Calculated results with some random noise added

| compound | space group | system | method | remark | result |
|---|---|---|---|---|---|
| monoclinic ZrO2 | - | complex of a Ge_Zr substitution and a La_Zr substitution | approximate HSE06 | the host may rearrange around Ge_Zr–La_Zr(+1) | location of ε(+1/0) above the valence band edge -0.06 eV |
| rutile GeO2 | - | As replacing a Ge atom | approximate HSE06 | - | +1/-1 level, VBM-referenced 3.73 eV |
| zircon, ZrSiO4 | - | P-on-Si substitution next to substitutional Al on the Si site | approximate HSE06 | - | energy of the +1/0 transition above the valence band top 0.59 eV |
| tetragonal SrTiO3 | - | H_i defect and one Al atom in place of a host Ti atom on neighbouring sites | approximate HSE06 | sensitive to the host's soft mode; the perfect host can distort, which the reference lacks | transition level for +1/0 relative to the VBM 0.08 eV |
| rhombohedral LaAlO3 | - | silicon at an aluminum site next to strontium at a lanthanum site | approximate HSE06 | - | +1/0 level, VBM-referenced 0.2 eV |
| HfSiO4 | I41/amd | nearest-neighbour configuration of one Ti atom in place of a host Hf atom and a single Hf vacancy | approximate HSE06 | Ti_Hf–v_Hf(-4) may not be converged; Ti_Hf–v_Hf(-5) may not be converged | E(-4/-5) − E_VBM 5.84 eV |
| bulk 2H-MoS2 | - | Ta substituting for Mo beside P on the S site | approximate HSE06 | - | thermodynamic charge transition level (0/-1) from the valence band -0.11 eV |
| wurtzite ZnO | - | N on O's site next to interstitial H | approximate HSE06 | N_O–H_i(+4) may not be converged | +4/+1 level relative to the VBM -0.64 eV |